Estimates for ideal, clean interfaces

Formula & Method & Remark & Work of separation [J/m²] \\
\hline
LuPd (110)/Nb$_{5}$Se$_{4}$ (100) junction & ML-estimated r²SCAN+rVV10 & - & 1.16 \\
Y$_{2}$C (0001)/Rb$_{2}$O (111) junction & ML-estimated r²SCAN+rVV10 & this method failed a lab check: work of separation & 0.3 \\
NaF (100)/Ca$_{4}$P$_{2}$O (001) junction & ML-estimated r²SCAN+rVV10 & - & 0.66 \\
SrMg (100)/ilmenite-type CaSnO$_{3}$ (10-14) junction & ML-estimated r²SCAN+rVV10 & this method failed a lab check: work of separation & 2.06 \\
Cr (110)/K$_{2}$PtS$_{2}$ (011) junction & ML-estimated r²SCAN+rVV10 & this method failed a lab check: work of separation & 1.34 \\
Fm-3m TiN(100) on Cmcm KCuO2(010) & ML-estimated r²SCAN+rVV10 & this method failed a lab check: work of separation & 0.26 \\
ZrRu (110)/Ru$_{5}$Si$_{3}$ (010) junction & ML-estimated r²SCAN+rVV10 & - & 4.26 \\
InS (101)/OsAs$_{2}$ (010) junction & ML-estimated r²SCAN+rVV10 & - & 1 \\
PtIn$_{2}$ (110)/MgO (100) junction & ML-estimated r²SCAN+rVV10 & this method failed a lab check: work of separation & 0.49 \\
ThRh$_{3}$ (111)/CaSO$_{4}$ (010) junction & ML-estimated r²SCAN+rVV10 & this method failed a lab check: work of separation & 0.68 \\
Ir (001)/GaN (11−20) interface & ML-estimated r²SCAN+rVV10 & this method failed its lab check & 2.75 \\
Fm-3m Ag(100) on P4/mbm V3B2(110) & ML-estimated r²SCAN+rVV10 & - & 3.23 \\
Pnma Ru2Si(001) on P63/mmc Ti(10-10) & ML-estimated r²SCAN+rVV10 & - & 5.47 \\
Ta (100)/Xe (110) junction & ML-estimated r²SCAN+rVV10 & this method failed a lab check: work of separation & 0.21 \\
ZrSi (001)/YPd$_{3}$ (111) junction & ML-estimated r²SCAN+rVV10 & - & 3.01 \\
ErMg (100)/AlSb (100) junction & ML-estimated r²SCAN+rVV10 & this method failed a lab check: work of separation & 2.43 \\
Pt (111)/ZnF$_{2}$ (100) junction & ML-estimated r²SCAN+rVV10 & this method failed a lab check: work of separation & 0.54 \\
P6/mmm LaGa2(10-11) on R-3m Ba3Nb2O8(01-12) & ML-estimated r²SCAN+rVV10 & this method failed a lab check: work of separation & 0.93 \\
Ru$_{2}$Si (001)/Mg (0001) junction & ML-estimated r²SCAN+rVV10 & - & 2.73 \\
AgLaOS (001)/BaCu$_{2}$S$_{2}$ (100) junction & ML-estimated r²SCAN+rVV10 & - & 1.63 \\
CuZn (110)/OsO$_{2}$ (110) interface & ML-estimated r²SCAN+rVV10 & this method has passed no lab check, and failed one on pairs that react & 1.95 \\
Ca (100)/PbZrO$_{3}$ (001) junction & ML-estimated r²SCAN+rVV10 & this method failed a lab check: work of separation & 1.5 \\
F-43m TaRuSb(110) on P-1 In4Sn3O12(001) & ML-estimated r²SCAN+rVV10 & - & 2.38 \\
LiGa (111)/hexagonal NbN (10-11) junction & ML-estimated r²SCAN+rVV10 & - & 2.53 \\
P63/mmc Tb(10-11) on P63/mmc BN(0001) & ML-estimated r²SCAN+rVV10 & this method failed a lab check: work of separation & 0.62 \\
Fm-3m Ni(100) on Fm-3m NdTe(100) & ML-estimated r²SCAN+rVV10 & - & 2.47 \\
MgCu$_{2}$ (111)/TaN (11-20) [P-6m2] junction & ML-estimated r²SCAN+rVV10 & - & 3.04 \\
I4/mcm Nb5Si3(110) on P63/mmc Nd(0001) & ML-estimated r²SCAN+rVV10 & - & 2.99 \\
Ac (100)/FeCo (110) junction & ML-estimated r²SCAN+rVV10 & - & 2.77 \\
Ti (10-10)/VIr$_{3}$ (110) junction & ML-estimated r²SCAN+rVV10 & - & 6.47 \\
WO$_{3}$ (001)/LiBr (100) junction & ML-estimated r²SCAN+rVV10 & - & 0.3 \\
PtS (101)/ferroelectric orthorhombic ZrO$_{2}$ (100) junction & ML-estimated r²SCAN+rVV10 & - & 1.04 \\